Estimates, from a fitted model

ML-estimated room-temperature thermal conductivity [W/mK]
NdP₂H₇CBrO₈: 1.22
Cs3Rb4Sn2Br15: 0.367
KMn₂F₅ (potassium manganese fluoride): 2.25
AsCl₅: 1.33
Sc1.07Yb0.93Si2O7: 5.00
Ta₂Ni₂Cl (tantalum nickel chloride): 5.4
Bi₂Ta₂K₂Se₂O₇: 1.24
Cr₁.₃₁Ga₀.₆₉O₃ (chromium gallium oxide): 7.3